Rough figures, taken from calculations and perturbed at random

Q: What does approximate HSE06 give for Pd migration by the interstitial mechanism in SiC [F-43m] (3C, charge 0)?
A: The diffusion barrier (in all three dimensions) is 2.02 eV.

Q: What does approximate HSE06 give for Cl on O's site next to Mg on Zr's site in monoclinic ZrO2?
A: The binding energy, neutral complex from neutral partners is 4.51 eV.

Q: What does approximate HSE06 give for an extra, interstitial O atom beside Ti at an In site in bixbyite In2O3?
A: The transition level below conduction band (+1/-1) is 0.29 eV.

Task: estimate the approximate HSE06 result for the 1NN complex of the Al vacancy with one H atom in an interstitial position in wurtzite AlN (remark: v_Al can rearrange into a lower defect).
Answer: complex binding energy, v_Al(-3) + H_i(+1) → v_Al–H_i(-2) 4.4 eV

Task: estimate the approximate HSE06 result for a complex of As at a N site and substitutional Sc on the Ga sublattice in wurtzite GaN.
Answer: fixed-charge binding energy for As_N(+1) + Sc_Ga(0) + h⁺ → As_N–Sc_Ga(+2) 0.58 eV

Task: estimate the approximate r2SCAN result for interstitial Pd carrying total charge 0 in hexagonal La2O3.
Answer: kinetic barrier to long-range diffusion (within the (0 0 1) plane) 0.39 eV

Task: estimate the approximate HSE06 result for the Sr_Hf-H_i complex in Hf0.5Zr0.5O2 in hafnia's polar orthorhombic form, with Hf and Zr in alternate (001) planes (remark: the host may rearrange around Sr_Hf–H_i(+1)).
Answer: +1/-1 level, VBM-referenced 0.68 eV

Q: What does approximate HSE06 give for Sr on Hf's site next to Zr on Hf's site in monoclinic HfO2 (remark: the host may rearrange around Sr_Hf–Zr_Hf(+1))?
A: The energy of the +1/0 transition below the conduction band bottom is 5.14 eV.

Q: What does approximate HSE06 give for the 1NN complex of F on the O sublattice with Hf occupying one Si site in low quartz (SiO2)?
A: The binding energy (positive if they attract) (F_O(-1) + Hf_Si(0) → F_O–Hf_Si(-1)) is 1.15 eV.

Q: What does approximate HSE06 give for a germanium atom occupying a gallium site next to a hydrogen interstitial in monoclinic Ga2O3?
A: The neutral-state association energy is 0.88 eV.

Q: What does approximate HSE06 give for the Ge-on-Si substitution next to a single Mg atom replacing Si in beta-Si3N4 (remark: Ge_Si–Mg_Si(-2) is lower with its parts further apart; Ge_Si–Mg_Si(-4) has rearranged away from the named sites; some electrons of Ge_Si–Mg_Si(-4) may be the host's own; Ge_Si–Mg_Si(-4) may not be converged)?
A: The thermodynamic -2/-4 level above the valence band is 4.8 eV.

Q: What does approximate r2SCAN give for interstitial F atoms in the -1 charge state in Si (diamond-cubic)?
A: The kinetic barrier to long-range diffusion (in all three dimensions) is 0.37 eV.

Task: estimate the approximate HSE06 result for the C_Al-C_Al pair in α-Al2O3.
Answer: +3/+2 charge-state transition energy above the VBM 0.28 eV

Q: What does approximate r2SCAN give for the -2 state of Ca_Zn + V_Zn complex in ZnO [P63mc] (wurtzite)?
A: The kinetic barrier to long-range diffusion (within the (0 0 1) plane) is 1.45 eV.

Task: estimate the approximate HSE06 result for the oxygen vacancy beside boron at a magnesium site in periclase (MgO) (remark: B_Mg–v_O can rearrange into a lower defect).
Answer: energy lowering upon pairing, B_Mg(-1) + v_O(0) → B_Mg–v_O(-1) 0.97 eV

Task: estimate the approximate HSE06 result for B substituting for Ge paired with a missing Si atom in zinc-blende SiGe [F-43m] (an ordered alloy).
Answer: E_C − ε(0/-1) 0.92 eV

Task: estimate the approximate HSE06 result for Al on Zn's site next to P on Te's site in ZnTe [F-43m].
Answer: binding energy for all-neutral constituents 2.93 eV

Task: estimate the approximate HSE06 result for a nearest-neighbor pair of a vacant O site and Al substituting for Ti in anatase (TiO2).
Answer: +2/+1 level relative to the VBM 0.64 eV

Task: estimate the approximate r2SCAN result for O-site Cl with an adjacent O vacancy, q = +1 in SnO2 (rutile) (remark: The lowest form has the vacancy as far from the guest as the definition allows, so they may repel, and be kept together only by the definition).
Answer: diffusion barrier (along [0 0 1]) 3.97 eV

Task: estimate the approximate HSE06 result for rhenium substituting for molybdenum next to selenium replacing a sulfur atom in 2H-MoS2 (remark: the donor level of Re_Mo is probably too deep).
Answer: binding energy in the neutral charge state 0.07 eV

Task: estimate the approximate HSE06 result for W migration by the vacancy mechanism in GeO2 [P42/mnm] (rutile, on Ge's site, paired with a vacancy of Ge, charge -2).
Answer: migration enthalpy (along [0 0 1]) 4.31 eV

Q: What does approximate HSE06 give for As on C's site next to P on C's site in diamond (remark: As_C–P_C(-2) has rearranged away from the named sites; the host may rearrange around As_C–P_C(-2))?
A: The association energy for As_C(0) + P_C(0) + 2 e⁻ → As_C–P_C(-2) is 3.17 eV.

Q: What does approximate r2SCAN give for the Co_Ta–V_Ta complex in TaN [P-6m2] (WC-type)?
A: The activation energy for migration (within the (0 0 1) plane) is 3.2 eV.

Task: estimate the approximate HSE06 result for the Cu_Ga-In_Ga pair in cubic GaAs.
Answer: binding energy (positive if they attract) (between neutral defects) -0.02 eV